Output of a DFT surrogate

* Im-3m Li(111) on P6/mmm YGa2(0001): ML-r²SCAN+rVV10 Φ(film) − Φ(substrate) -1.85 eV